ML-r²SCAN predicts that Sr2Pd2In3 [C2/m] has a predicted electronic band gap of 0.00 eV.

an ML model of a dielectric-dependent hybrid + spin-orbit coupling gives the interface of β-(InxGa1−x)2O3 (x = 0.25) with β-Ga2O3 on a (010) β-Al0.75In0.25GaO3 substrate (remark: this method failed a lab check) a VBO (β-In0.5Ga1.5O3 relative to β-Ga2O3) of 0.06 eV.